Estimates, from a fitted model

For each compound: ML-estimated band gap [eV]; ML-estimated atomic volume Ω [Å³/atom]; ML-estimated melting temperature [K]; ML-estimated static dielectric constant
ZnEu0.04Ge0.96P2 1.9, 20.2, 1300, 12.2
EuPO3 2.7, 14.89, 1500, 8.3
Cs2AgBi0.12Sb0.88Cl6 2.7, 31.2, 770, 11.5
GdOCl0.75Br0.25 5.6, 17.94, 1800, 13.6
KO4PRb2 6.0, 17.68, 1200, 7.2
Sr2FeN2 0.9, 18.86, 1400, 15.6
CaSiO2.8S0.2 5.7, 14.29, 1700, 8.4
YbSeBO2 2.5, 15.56, 1400, 10.6